# Values estimated by a neural network for possibly hypothetical materials (not simulated directly)

Formula	Space group	Case	Functional	Surface energy [J/m²]
Ag2SrTeBr2	Cmc21	(010) surface	ML-r2SCAN+rVV10	0.3
Sr2TiIrO6	Pm-3m	(211) surface	ML-r2SCAN+rVV10	1.7
Cs2BiSb	No. 14	(011)-oriented surface	ML-r2SCAN meta-GGA	0.1
InIr3S6	I41/amd	(100) surface	ML-r2SCAN+rVV10	1.0
ZnGa4Se5	No. 164	(10-11)-oriented surface	ML-r2SCAN meta-GGA	0.5
KInS2	No. 166	(10-11)-oriented surface	ML-r2SCAN meta-GGA	0.4
WFe3	C2/m	(001) surface	ML-r2SCAN meta-GGA	2.7
Mg4InGa15	No. 123	(101)-oriented surface	ML-r2SCAN meta-GGA	0.5
Ba4Te3Se	No. 9	(010)-oriented surface	ML-r2SCAN meta-GGA	0.5
natrite (Na2CO3)	-	(22-1)-oriented surface	ML-r2SCAN meta-GGA	0.4
Ag2MgSiTeSe3	No. 8	(131)-oriented surface	ML-r2SCAN+rVV10	0.5
LaInGeS4	No. 122	(112)-oriented surface	ML-r2SCAN meta-GGA	0.3